# Surrogate-model predictions for possibly hypothetical materials

ML-r2SCAN+rVV10 run on HfNbSe4 (P2/m) finished: universal anisotropy index = 4
ML-r²SCAN run on Sc4Mg3Co2 (P2/m, no. 10) finished: universal anisotropy index = 1.5